Machine-learning estimates, not calculations

Calculations on Fm-3m Ag(100) on R-3m B13C2(01-15) with ML-estimated r²SCAN+rVV10 yield a work of separation of 2.2 J/m².